Output of a DFT surrogate for known or invented materials (not calculations).

According to ML-r2SCAN+rVV10, C22H19NOSe (P1, triclinic) has a predicted direct-gap volume deformation potential aV of 0.69 eV.
At the ML-r2SCAN level, Pd7Sn2Zr (I4/mmm, tetragonal) shows an absorptance averaged over the solar spectrum in the opaque limit of 41.4 %.